{"compound": "Ir(001)/TaN-terminated Ta2N(11−21) (ε-Fe2N structure) interface", "method": "ML-r2SCAN+rVV10", "remark": "this method failed a lab check", "separation work [J m-2]": 5.65}
{"compound": "CoAl(110) on KBr(001) (rock salt structure)", "method": "ML-r2SCAN+rVV10", "remark": "this method failed a lab check", "separation work [J m-2]": 0.33}
{"compound": "Nb(110)/V2O5(001) (shcherbinaite structure) interface", "method": "ML-r2SCAN+rVV10", "remark": "this method failed a lab check", "separation work [J m-2]": 3.77}
{"compound": "Ir(001)/CaMoO4(112) (scheelite structure) interface", "method": "ML-r2SCAN+rVV10", "remark": "this method failed a lab check", "separation work [J m-2]": 1.02}
{"compound": "Ni(001)/Li2SiO3(100) (lithium metasilicate structure) interface", "method": "ML-r2SCAN+rVV10", "remark": "this method failed a lab check", "separation work [J m-2]": 0.75}
{"compound": "In(101) on MoO2(100) (tugarinovite structure)", "method": "ML-r2SCAN+rVV10", "remark": "this method failed a lab check", "separation work [J m-2]": 0.90}
{"compound": "Au(111)/YPO4(100) (zircon structure) interface", "method": "ML-r2SCAN+rVV10", "remark": "this method failed a lab check", "separation work [J m-2]": 0.59}
{"compound": "RuAl(110)/Y2Si2O7(110) (thortveitite structure) interface", "method": "ML-r2SCAN+rVV10", "remark": "this method failed a lab check", "separation work [J m-2]": 1.10}
{"compound": "Rh(001)/NaTaO3(120) (orthorhombic perovskite structure) interface", "method": "ML-r2SCAN+rVV10", "remark": "this method failed a lab check", "separation work [J m-2]": 1.26}
{"compound": "Ru(0001)/Si-terminated W5Si3(110) (W5Si3 structure) interface", "method": "ML-r2SCAN+rVV10", "remark": "this method failed a lab check", "separation work [J m-2]": 4.42}
{"compound": "Mo(110)/Mg2SiO4(100) (olivine structure) interface", "method": "ML-r2SCAN+rVV10", "remark": "this method failed a lab check", "separation work [J m-2]": 1.10}
{"compound": "Fe(110) on C(0001) (graphite structure)", "method": "ML-r2SCAN+rVV10", "remark": "this method failed a lab check", "separation work [J m-2]": 0.72}
{"compound": "CuZn(110)/Pt2Si(100) (ThH2 structure) interface", "method": "ML-r2SCAN+rVV10", "remark": "this method failed a lab check", "separation work [J m-2]": 3.01}
{"compound": "Au(001)/Ca-terminated CaZrO3(010) (orthorhombic perovskite structure) interface", "method": "ML-r2SCAN+rVV10", "remark": "this method failed a lab check", "separation work [J m-2]": 0.93}
{"compound": "Mg(0001)/NaTaO3(010) (orthorhombic perovskite structure) interface", "method": "ML-r2SCAN+rVV10", "remark": "this method failed a lab check", "separation work [J m-2]": 0.57}
{"compound": "Rh(001) on Ta-ended Ta2N(0001) (ε-Fe2N structure)", "method": "ML-r2SCAN+rVV10", "remark": "this method failed a lab check", "separation work [J m-2]": 6.59}